Machine-learning estimates, not calculations

ML-r2SCAN+rVV10 run on Ga(010)/VN(001) (remark: this method has passed no lab check, and failed one on pairs that react) finished: ideal work of separation = 1.34 J m⁻²
ML-r2SCAN+rVV10 run on cubic ScAs(100)/bcc Li(100) junction finished: ideal work of separation = 1.12 J m⁻²